Machine-learning estimates, not calculations

Crystal, Symmetry, System, Theory, Remark, Result
TiO2, I41/amd, "Ta migration by the vacancy mechanism, anatase, on Ti's site, paired with a vacancy of Ti, charge -3", ML-predicted r2SCAN meta-GGA, -, migration barrier 2.77 eV
indium phosphide (InP), -, C-on-In substitution neighboring a Zn-on-In substitution (C_In–Zn_In), ML-HSE06 hybrid DFT, -, binding energy Eb (> 0 is attractive) for neutral defects 1.68 eV
gallium nitride (GaN), -, C-on-Ga substitution neighboring interstitial Li (C_Ga–Liᵢ), estimated HSE06 hybrid DFT, -, binding energy Eb (> 0 is attractive) for (C_Ga–Liᵢ)[0] formed from C_Ga[+] + Liᵢ[+] + 2 e⁻ 0.95 eV
C-type Y₂O₃, -, In-on-Y substitution neighboring the Y vacancy (In_Y–V_Y), ML-HSE06 hybrid DFT, shallow levels aren't counted, E(0/3-) - E_VBM 1.89 eV
magnesium oxide (MgO), -, Nb-on-Mg substitution neighboring a Ti-on-Mg substitution (Nb_Mg–Ti_Mg), ML-predicted HSE06 hybrid DFT, -, binding energy Eb (> 0 is attractive) for (Nb_Mg–Ti_Mg)[-] formed from Nb_Mg[0] + Ti_Mg[0] + e⁻ 0.61 eV
m-HfO₂, -, Ba-on-Hf substitution neighboring a P-on-O substitution (Ba_Hf–P_O), ML-HSE06 hybrid DFT, -, binding energy Eb (> 0 is attractive) for Fermi level at the host's own trapped hole's level 1.23 eV
sinoite (Si₂N₂O), -, interstitial Cu neighboring interstitial Fe (Cuᵢ–Feᵢ), ML-HSE06 hybrid DFT, shallow levels aren't counted, E(2+/+) - E_VBM 2.34 eV
aluminum arsenide (AlAs), -, Fe-on-Al substitution neighboring a Se-on-As substitution (Fe_Al–Se_As), ML-predicted HSE06 hybrid DFT, shallow levels aren't counted, E(+/0) - E_VBM 0.48 eV
rhombohedral LaAlO3, R-3c, Lu on Al's site next to Zr on La's site, surrogate HSE06 hybrid DFT, -, binding energy Eb (> 0 is attractive) for neutral defects 0.33 eV
ordered Hf₀.₅Zr₀.₅O₂, Pc, "Ti-on-Hf substitution neighboring interstitial Li (Ti_Hf–Liᵢ), chemically ordered alloy", surrogate HSE06 hybrid DFT, -, binding energy Eb (> 0 is attractive) for (Ti_Hf–Liᵢ)[2+] formed from Ti_Hf[+] + Liᵢ[+] 0.28 eV
4H-SiC, -, C-on-Si antisite neighboring a Lu-on-C substitution (C_Si–Lu_C), ML-HSE06 hybrid DFT, shallow levels aren't counted, E(+/0) - E_VBM 1.53 eV
Ge, -, substitutional Al atom neighboring interstitial C (Al_Ge–Cᵢ), ML-predicted HSE06 hybrid DFT, -, binding energy Eb (> 0 is attractive) for EF at the CBM 0.53 eV
cubic In₂O₃, -, Cd-on-In substitution neighboring a Hf-on-In substitution (Cd_In–Hf_In), ML-estimated HSE06 hybrid DFT, -, binding energy Eb (> 0 is attractive) for (Cd_In–Hf_In)[0] formed from Cd_In[-] + Hf_In[+] 0.52 eV
2H-MoS₂, -, I-on-S substitution neighboring a N-on-S substitution (I_S–N_S), ML-estimated HSE06 hybrid DFT, -, binding energy Eb (> 0 is attractive) for neutral defects 1.76 eV
BN, F-43m, Ca on B's site next to Cl on N's site, ML-predicted HSE06 hybrid DFT, -, binding energy Eb (> 0 is attractive) for EF at the CBM 1.25 eV
Si, -, substitutional N atom neighboring interstitial Cu (N_Si–Cuᵢ), surrogate HSE06 hybrid DFT, -, binding energy Eb (> 0 is attractive) for EF at midgap 1.15 eV